Estimated by a model fitted to DFT

When a defect pair of Ca-site Mo and F-site P (Mo_Ca–P_F) in CaF2 (Fm-3m, No. 225) is calculated with ML-HSE06 (remark: shallow levels aren't counted), the charge-state transition level (2-/3-) referenced to the VBM is 9.26 eV. We ran surrogate HSE06 on N on O's site next to interstitial Be in hexagonal La2O3 (P-3m1) (remark: shallow levels aren't counted) and found that its charge-state transition level (+/-) referenced to the VBM is 4.34 eV. When a defect pair of Ru on a lattice site and Te on a lattice site (Ru_Si–Te_Si) in Si is calculated with estimated HSE06 (remark: shallow levels aren't counted), the charge-state transition level (2+/+) referenced to the VBM is 0.51 eV. We ran surrogate HSE06 on a defect pair of Hf-site Ag and Hf-site W (Ag_Hf–W_Hf) in monoclinic HfO2 (remark: shallow levels aren't counted) and found that its charge-state transition level (-/2-) referenced to the VBM is 3.57 eV. We ran ML-HSE06 on a defect pair of Al-site Mo and Al-site W (Mo_Al–W_Al) in α-Al2O3 (R-3c, No. 167) (remark: shallow levels aren't counted) and found that its charge-state transition level (-/2-) referenced to the VBM is 6.72 eV. When a defect pair of Ga-site Lu and Ga-site P (Lu_Ga–P_Ga) in GaAs is calculated with ML-estimated HSE06 (remark: shallow levels aren't counted), the charge-state transition level (2+/0) referenced to the VBM is 0.79 eV. We ran surrogate HSE06 on a defect pair of Zr-site C and O-site N (C_Zr–N_O) in monoclinic ZrO2 (remark: shallow levels aren't counted) and found that its charge-state transition level (3+/-) referenced to the VBM is 2.33 eV. When Be on Si's site next to Pt on C's site in 4H-SiC (P63mc) is calculated with ML-estimated HSE06 (remark: shallow levels aren't counted), the charge-state transition level (-/2-) referenced to the VBM is 2.66 eV. When a defect pair of N-site C and F in an interstitial position (C_N–F_i) in GaN is calculated with estimated HSE06 (remark: shallow levels aren't counted), the charge-state transition level (2+/0) referenced to the VBM is 0.92 eV. When a defect pair of Ge on a lattice site and Pd on a lattice site (Ge_C–Pd_C) in cubic diamond (C) is calculated with estimated HSE06 (remark: shallow levels aren't counted), the charge-state transition level (+/0) referenced to the VBM is 1.48 eV. When a defect pair of Zn-site Sb and K in an interstitial position (Sb_Zn–K_i) in ZnO is calculated with ML-estimated HSE06 (remark: shallow levels aren't counted), the charge-state transition level (2+/+) referenced to the VBM is 2.35 eV. We ran estimated HSE06 on a defect pair of O-site C and Si-site Y (C_O–Y_Si) in α-quartz SiO2 (P3221, No. 154) (remark: shallow levels aren't counted) and found that its charge-state transition level (2-/3-) referenced to the VBM is 6.15 eV. When a defect pair of O-site Br and In-site Zr (Br_O–Zr_In) in c-In2O3 is calculated with ML-estimated HSE06 (remark: shallow levels aren't counted), the charge-state transition level (4+/2+) referenced to the VBM is 0.1 eV. When a defect pair of Ga-site Hf and O-site P (Hf_Ga–P_O) in monoclinic Ga2O3 is calculated with estimated HSE06 (remark: shallow levels aren't counted), the charge-state transition level (2+/0) referenced to the VBM is 2.23 eV. When a defect pair of N-site Cl and Fe in an interstitial position (Cl_N–Fe_i) in AlN is calculated with ML-predicted HSE06 (remark: shallow levels aren't counted), the charge-state transition level (+/0) referenced to the VBM is 4.69 eV. When a defect pair of an O vacancy defect and Na in an interstitial position (Vac_O–Na_i) in rutile GeO2 (P42/mnm, No. 136) is calculated with estimated HSE06 (remark: shallow levels aren't counted), the charge-state transition level (3+/+) referenced to the VBM is 2.02 eV.